| Formula | Method | Remark | Young's modulus [GPa] |
|---|---|---|---|
| amorphous MgO-TiO2 (30 mol% TiO2, balance MgO) | ML-r²SCAN+rVV10 | a learned potential made the glass | 123 |
| amorphous Si44Sb25S18Se13 | ML-r²SCAN+rVV10 | a learned potential made the glass | 41.3 |